Surrogate-model predictions

BeO (P63mc), Hf substituting Be and migrating via a Be vacancy carrying total charge 0, wurtzite by ML-r2SCAN → migration barrier 2.53 eV
zinc-blende GaAs, Ag occupying one Ga site directly beside one Zr atom in place of a host Ga atom by ML-predicted HSE06 → charge-neutral pair binding energy 1.49 eV
zinc-blende InP, As_In-Li_In complex by ML-HSE06 → neutral complex dissociation energy 2.27 eV
GaN (P63mc), interstitial hydrogen diffusion, wurtzite, charge -1 by ML-r2SCAN → kinetic barrier to long-range diffusion 1.6 eV
beta-Ga2O3 (C2/m), oxygen substituting for gallium next to sulfur in place of one oxygen atom by ML-estimated HSE06 → binding energy (Fermi level at the conduction band's bottom) 2.04 eV
sapphire (Al2O3), one Co atom in an interstitial position as a nearest neighbour of Ta occupying one Al site by ML-estimated HSE06 (remark: shallow levels aren't counted) → ε(-2/-3) referenced to the valence band edge 7.74 eV
α-quartz SiO2, Mg on Si's site next to interstitial O by surrogate HSE06 (remark: shallow levels aren't counted) → energy of the +2/+1 transition above the valence band top 0.98 eV
wurtzite AlN, nearest-neighbour pair of the Zr_Al substitutional defect and W at a site normally held by Al by surrogate HSE06 → binding energy for W_Al(0) + Zr_Al(0) → W_Al–Zr_Al(0) 1.09 eV
zinc-blende ZnSe (F-43m), Al at a Zn site next to Zr on the Zn site by surrogate HSE06 (remark: shallow levels aren't counted) → ε(+3/+2) measured down from the conduction band edge 0.92 eV
2H-WS2, substitutional Cl on the S site in the first coordination shell of Ge on the W sublattice by surrogate HSE06 → binding energy for Cl_S(+1) + Ge_W(-2) → Cl_S–Ge_W(-1) 1.51 eV
monoclinic ZrO2, oxygen vacancy next to an extra, interstitial iron atom by estimated HSE06 (remark: shallow levels aren't counted) → E(+2/+1) − E_VBM 3.58 eV
monoclinic HfO2, Zr substituting for Hf directly beside an extra Hf atom between lattice sites by surrogate HSE06 → Fermi-level-dependent binding energy at mid-gap 0.22 eV
4H-SiC, silicon-site sulfur complexed with silicon-site vanadium by ML-HSE → pair binding energy (positive = bound) for (S_Si-vanadium_Si)^{0} formed from S_Si^{+1} + vanadium_Si^{-1} 0.9 eV
CuAu-I ordered InGaAs2 (P-4m2), C_Ga substitutional defect paired with the Ge-on-In substitution at nearest-neighbour distance, an ordered alloy by ML-HSE06 → binding energy for all-neutral constituents -0.3 eV
Sc2O3 (Ia-3), interstitial Be diffusion, bixbyite, charge +2 by surrogate r2SCAN → migration barrier 1.66 eV
Hf0.5Zr0.5O2 in hafnia's polar orthorhombic form, with Hf and Zr in alternate (001) planes, S-on-O substitution immediately neighbouring the La-on-Zr substitution by estimated HSE06 (remark: shallow levels aren't counted) → transition level above valence band (+7/+5) 0.64 eV
diamond-cubic Ge, tin atom occupying a germanium site next to an extra, interstitial fluorine atom by estimated HSE06 (remark: shallow levels aren't counted) → transition level above valence band (+1/-1) 0.12 eV
GaP, diffusing As interstitials, q = +1, zinc-blende by ML-predicted r2SCAN → migration barrier 0.61 eV
bixbyite Y2O3, complex of Ga on the Y site and Ge in place of one Y atom by estimated HSE06 → Fermi-level-dependent binding energy at mid-gap 0.52 eV
zircon, ZrSiO4, Al on Zr's site next to interstitial Fe by ML-predicted HSE06 (remark: shallow levels aren't counted) → ε(0/-1) referenced to the valence band edge 4.9 eV
hexagonal La2O3 (P-3m1), Hf in place of one La atom paired with P on the La site by ML-estimated HSE06 (remark: shallow levels aren't counted) → thermodynamic charge transition level (-2/-3) from the valence band 4.82 eV
2H-MoS2 (P63/mmc), nearest-neighbour pair of the P_S substitutional defect and one N atom in an interstitial position by ML-predicted HSE06 → binding energy (positive if they attract) (Fermi level at the conduction band's bottom) -0.02 eV
ZnS (F-43m), Zr_Zn bound to a nearest-neighbour Zn vacancy in the 0 charge state, zinc-blende by ML-estimated r2SCAN → activation energy for migration 1.55 eV
crystalline InGaZnO4, with Ga and Zn ordered in rows, N_O-Sr_Zn complex by ML-HSE06 → complex binding energy, N_O(+2) + Sr_Zn(0) → N_O–Sr_Zn(+2) 0.41 eV
BAs (F-43m), substitutional K on the B sublattice diffusing with a B vacancy, q = +1, zinc-blende by ML-HSE06 → migration enthalpy 3.55 eV
WSe2 (P63/mmc), hafnium migration by the interstitial mechanism, bulk 2H, charge 0 by surrogate r2SCAN → migration energy 1.71 eV
alpha-quartz GeO2, Ca_Ge-Ga_Ge complex by surrogate HSE06 (remark: shallow levels aren't counted) → -2/-3 thermodynamic level (from VBM) 3.99 eV
tetragonal SrTiO3, nearest-neighbour pair of As at a site normally held by Ti and a single As atom replacing Ti by ML-predicted HSE06 → stabilization energy of the pair in As_Ti(+1) + As_Ti(+1) → As_Ti–As_Ti(+2) 0.05 eV
bixbyite In2O3, In on O's site next to interstitial Fe by estimated HSE06 → binding energy with the Fermi level at the conduction band's bottom 1.23 eV
CaF2 (Fm-3m), Ge_int with charge +4, fluorite-type by surrogate r2SCAN → long-range migration barrier 2.44 eV
BN (F-43m), Al atom occupying a B site paired with Zn substituting for B by ML-HSE06 → pair binding energy (Al_B(0) + Zn_B(0) → Al_B–Zn_B(0)) 0.03 eV
B1 MgO, Ga_Mg-Cu_i pair by surrogate HSE06 → binding energy (positive if they attract) (Ga_Mg(-1) + Cu_i(-1) → Ga_Mg–Cu_i(-2)) 0.48 eV